crystal & space group & theory & result \\
\hline
orthorhombic SmZn4Ni2Pt2W & Pmmm & ML-r2SCAN meta-GGA & Drude plasma energy ħΩ_p 3.99 eV \\
monoclinic intermetallic Ba4Pd2In3 & C2/m & ML-r2SCAN meta-GGA & Drude plasma energy ħΩ_p 2.44 eV \\
orthorhombic intermetallic Sc3CoZn3 & Imm2 & ML-r2SCAN meta-GGA & Drude plasma energy ħΩ_p 2.74 eV \\
hexagonal La2Cu2SnGe (lanthanum copper tin germanide) & P-6m2 & ML-r2SCAN meta-GGA & Drude plasma energy ħΩ_p 1.87 eV \\
orthorhombic Y4RhGe3 (yttrium rhodium germanide) & Pmm2 & ML-r2SCAN meta-GGA & Drude plasma energy ħΩ_p 2.68 eV \\
Sr2Ni3RhGe4 & P-4m2 & ML-r2SCAN meta-GGA & Drude plasma energy ħΩ_p 4.19 eV \\
orthorhombic Ac3Nd3N5F & Fmmm & ML-r2SCAN meta-GGA & Drude plasma energy ħΩ_p 3.55 eV \\
trigonal Sm3ScC2Te2 & P3m1 & ML-r2SCAN meta-GGA & Drude plasma energy ħΩ_p 1.51 eV \\
rhombohedral Fe5In2C3 (iron indium carbide) & R-3m & ML-r2SCAN meta-GGA & Drude plasma energy ħΩ_p 2.02 eV \\
Mg7AuGa & Imm2 & ML-r2SCAN, from the Fermi surface & direction-averaged plasma frequency 5.89 eV \\
Mn2Co8Ir & C2/m & ML-r2SCAN meta-GGA & Drude plasma energy ħΩ_p 4.42 eV \\
monoclinic ZnCo2SiSn & C2 & ML-r2SCAN meta-GGA & Drude plasma energy ħΩ_p 2.58 eV \\
cubic SrYZnPdAu & F-43m & ML-r2SCAN meta-GGA & Drude plasma energy ħΩ_p 5.00 eV \\
rhombohedral Ba4Ca6Al7AgGe2 & R-3m & ML-r2SCAN meta-GGA & Drude plasma energy ħΩ_p 1.61 eV \\
monoclinic intermetallic CoRhPt & C2/m & ML-r2SCAN meta-GGA & Drude plasma energy ħΩ_p 5.60 eV \\
trigonal TlBi2Te3 (thallium bismuth telluride) & P-3m1 & ML-r2SCAN+rVV10 & Drude plasma energy ħΩ_p 3.39 eV \\